Estimates for ideal, clean interfaces

Crystal; Theory; Remark; Work of separation [J m⁻²]
cubic NiAl(110)/B2 LiTl(100); ML-predicted r²SCAN+rVV10; -; 1.6
cubic ScPd3(111)/tetragonal NbTe4(111); ML-predicted r²SCAN+rVV10; -; 1.9
Re(0001)/FeB-type TiB(210); ML-predicted r²SCAN+rVV10; this method has passed no lab check, and failed one on pairs that react; 5.6
Ta(110)/δ-MoN-type MoN(0001); ML-predicted r²SCAN+rVV10; this method has passed no lab check, and failed one on pairs that react; 5.5